ML-DFT-r2SCAN predicts that LiTbW2O8 in P2/c, no. 13 (at 300 K) has a lattice thermal diffusivity of 0.66 mm²/s.
ML-r2SCAN+rVV10 gives Te3SO8 in P-1 a vibrational free energy (1000 K) of -236 meV/atom.
ML-DFT-r2SCAN gives CaHf2Ge5 in I4mm, no. 107 a plasmonic quality −ε1/ε2 at 633 nm of 0.08.
ML-DFT-r2SCAN predicts that Rb3Rh2 in Fm-3m, no. 225 has a daylight through a 10 nm film of 44.2 %.
ML-r2SCAN+rVV10 predicts that Ga3Sn2P3S4O12 in R-3 (at 300 K) has a frequency below which heat is carried (50%) of 40.2 cm-1.
ML-DFT-r2SCAN predicts that La2TeS5 in P2 has a longitudinal sound speed of 4.02 km/s.
ML-DFT-r2SCAN predicts that V5Nb2Ni6 in R-3m, no. 166 has a states at the Fermi level of 0.99 per eV per atom.
ML-DFT-r2SCAN predicts that Ta2Mo2O11 in C2/m (at 300 K) has a frequency below which heat is carried (50%) of 56.0 cm-1.